Surrogate-model predictions

Within ML-DFT-HSE06, interstitial F next to interstitial Li in beta-Ga2O3 (space group C2/m) is found to have a pair binding energy (positive means attraction) for neutral pair from neutral constituents of 3.7 eV.
The (Be_In–Be_In) defect complex in bixbyite indium sesquioxide (space group Ia-3) was studied in ML-DFT-HSE06, where its pair binding energy (positive means attraction) for Fermi level at the host's own trapped hole's level equals 1.02 eV.
Within surrogate DFT-HSE06, W on In's site next to interstitial Be in InGaZnO4 (space group P2/m) (an ordered alloy) is found to have a pair binding energy (positive means attraction) for W_In (q = +1) + Beᵢ (q = +2) + 2 e⁻ → (W_In-Beᵢ) (q = +1) of -0.25 eV.
O on N's site next to Re on B's site in BN (space group F-43m) was studied in ML-predicted DFT-HSE06, where its pair binding energy (positive means attraction) for neutral pair from neutral constituents equals 2.7 eV.
Re on Ca's site next to Y on Ca's site in CaF2 (space group Fm-3m) was studied in ML-DFT-HSE06, where its pair binding energy (positive means attraction) for Re_Ca (q = 0) + Y_Ca (q = +1) → (Re_Ca-Y_Ca) (q = +1) equals 0.23 eV.
The (Mg_Si–Cuᵢ) defect complex in 4H-carborundum was studied in surrogate DFT-HSE06, where its pair binding energy (positive means attraction) for neutral pair from neutral constituents equals 3.35 eV.
Within ML-estimated DFT-HSE06, the (La_Si–P_Si) defect complex in β-trisilicon tetranitride is found to have a pair binding energy (positive means attraction) for La_Si (q = -1) + P_Si (q = +1) → (La_Si-P_Si) (q = 0) of 1.08 eV.
Within surrogate DFT-HSE06, a defect pair of gallium on the oxygen site and an interstitial vanadium atom in anatase titania is found to have a pair binding energy (positive means attraction) for Ga_O (q = 0) + vanadiumᵢ (q = +2) → (Ga_O-vanadiumᵢ) (q = +2) of 0.66 eV.
Within ML-DFT-HSE06, Be on Zr's site next to N on O's site in HfZrO4 (space group Pc) (an ordered alloy) is found to have a pair binding energy (positive means attraction) for Fermi energy at the conduction band edge of -0.44 eV.
Within estimated DFT-HSE06, the (Na_Ga–Si_As) defect complex in ZB gallium(III) arsenide is found to have a pair binding energy (positive means attraction) for neutral pair from neutral constituents of 0.64 eV.
The (Ti_Y–V_Y) defect complex in bixbyite yttrium(III) oxide was studied in ML-estimated DFT-HSE06, where its pair binding energy (positive means attraction) for Ti_Y (q = +1) + V_Y (q = 0) → (Ti_Y-V_Y) (q = +1) equals 0.84 eV.
Within ML-DFT-HSE06, the (Ga_Al–Sb_Al) defect complex in B3 aluminium arsenide is found to have a pair binding energy (positive means attraction) for Fermi energy at mid-gap of 0.04 eV.
Within ML-estimated DFT-HSE06, C on O's site next to a vacancy of Sn in rutile SnO2 (space group P42/mnm) is found to have a pair binding energy (positive means attraction) for Fermi energy at the conduction band edge of 4.58 eV.
Within ML-estimated DFT-HSE06, the (Br_N–Liᵢ) defect complex in alpha-gallium(III) nitride is found to have a pair binding energy (positive means attraction) for neutral pair from neutral constituents of 0.23 eV.
The (Crᵢ–Nᵢ) defect complex in wurtzite aluminium nitride (space group P6₃mc) was studied in ML-estimated DFT-HSE06, where its pair binding energy (positive means attraction) for Crᵢ (q = +2) + Nᵢ (q = +1) → (Crᵢ-Nᵢ) (q = +3) equals -0.02 eV.
Within surrogate DFT-HSE06, the (C_As–La_In) defect complex in CuAu-I ordered InGaAs₂ (space group P-4m2) (alloy in an ordered configuration) is found to have a pair binding energy (positive means attraction) for Fermi energy at the conduction band edge of 0.26 eV.
The (Fe_Al–V_O) defect complex in alpha-aluminium oxide was studied in surrogate DFT-HSE06, where its pair binding energy (positive means attraction) for Fermi energy at the conduction band edge equals 1.49 eV.
The (N_Si–O_Si) defect complex in diamond cubic elemental silicon (space group Fd-3m) was studied in ML-estimated DFT-HSE06, where its pair binding energy (positive means attraction) for N_Si (q = 0) + O_Si (q = 0) → (N_Si-O_Si) (q = 0) equals 2.67 eV.
Within estimated DFT-HSE06, the (As_Si–Bi_Si) defect complex in zincblende SiGe (space group F-43m) (alloy in an ordered configuration) is found to have a pair binding energy (positive means attraction) for As_Si (q = +1) + Bi_Si (q = -1) → (As_Si-Bi_Si) (q = 0) of 0.32 eV.
Within ML-estimated DFT-HSE06, the (C_Sc–Re_Sc) defect complex in cubic scandium(III) oxide (space group Ia-3) is found to have a pair binding energy (positive means attraction) for neutral pair from neutral constituents of 2.05 eV.
The (Cu_Sn–Ga_Sn) defect complex in α-stannous oxide (space group P4/nmm) was studied in surrogate DFT-HSE06, where its pair binding energy (positive means attraction) for Cu_Sn (q = -1) + Ga_Sn (q = -1) → (Cu_Sn-Ga_Sn) (q = -2) equals -0.14 eV.
Within ML-estimated DFT-HSE06, Lu on Si's site next to S on O's site in Si2N2O (space group Cmc21) is found to have a pair binding energy (positive means attraction) for Lu_Si (q = 0) + S_O (q = 0) → (Lu_Si-S_O) (q = 0) of 1.37 eV.
The (C_Zn–S_O) defect complex in B4 zinc(II) oxide was studied in estimated DFT-HSE06, where its pair binding energy (positive means attraction) for Fermi energy at mid-gap equals 0.81 eV.
The (Br_O–Ga_Zr) defect complex in zircon (ZrSiO₄) was studied in ML-DFT-HSE06, where its pair binding energy (positive means attraction) for Br_O (q = +1) + Ga_Zr (q = -1) → (Br_O-Ga_Zr) (q = 0) equals 1.34 eV.